Task: estimate the ML-r2SCAN+rVV10 result for a neutral vacancy on the Te sublattice in rhombohedral K2Be14Ge3Te9 (space group R3) (Te-rich regime).
Answer: defect formation energy 3.82 eV

Q: What does ML-r2SCAN+U give for a neutral vacancy on the Ca sublattice in cubic CaNb7O12 (space group Im-3) (Ca-rich regime)?
A: The defect formation energy is 4.13 eV.

Task: estimate the ML-r2SCAN+rVV10 result for a neutral Tl vacancy in Tl3GeSe3 (space group P-1) (Tl-rich).
Answer: defect formation energy 1.36 eV

Task: estimate the ML-HSE06 result for a neutral O vacancy in HgSr3Ta4O14 (space group R-3m) (O-rich).
Answer: defect formation energy 2.50 eV

Task: estimate the ML-r2SCAN result for a neutral vacancy on the Sb sublattice in orthorhombic Be2InSbN4 (space group Pmn21) (Sb-rich regime).
Answer: defect formation energy 4.93 eV

Task: estimate the ML-r2SCAN result for a neutral N vacancy in ZrSi2N4 (space group P-3m1) (N-rich).
Answer: defect formation energy 3.56 eV

Task: estimate the ML-r2SCAN result for a neutral vacancy on the N sublattice in orthorhombic Ca4GaN (space group Cmcm) (N-rich regime).
Answer: defect formation energy 3.04 eV

Q: What does ML-r2SCAN+U give for a neutral O vacancy in SrNiCuTaO6 (space group P4/mmm) (O-rich)?
A: The defect formation energy is 1.00 eV.

Q: What does ML-r2SCAN+rVV10 give for a neutral vacancy on the Se sublattice in tetragonal Na2CuGeSe4 (space group I-42m) (Se-rich regime)?
A: The defect formation energy is 0.95 eV.

Q: What does ML-r2SCAN give for a neutral Al vacancy in MnAlO2 (space group R-3m) (Al-rich)?
A: The defect formation energy is 2.04 eV.

Q: What does ML-r2SCAN give for a neutral vacancy on the Na sublattice in albite (NaAlSi3O8) (Na-rich regime)?
A: The defect formation energy is 5.91 eV.

Q: What does ML-r2SCAN give for a neutral vacancy on the N sublattice in monoclinic Sc6CN5 (space group C2/m) (N-rich regime)?
A: The defect formation energy is 1.35 eV.